According to ML-r2SCAN with HSE06 band edges, Cl on O's site in Ba3Mg3Zr2O10 (P-1) (remark: further charges may be stable) has a (1-/0) charge transition level above the VBM of 4.9 eV.
At the ML-r2SCAN meta-GGA level, ScZrFeNi (P4mm) shows a ρ(300 K) of 17 micro-ohm cm.
According to an ML model of a learned potential, glassy Si₀.₆₃Mg₀.₂₅Y₀.₁₂O₁.₂₇₁N₀.₂₇₉ has a mass per unit volume of 3.0 g/cc.
According to ML-r2SCAN on a learned potential's paths, Sb migration by the vacancy mechanism in TiSb7 (Im-3m) (path: the easiest) has a migration energy of 0.4 eV.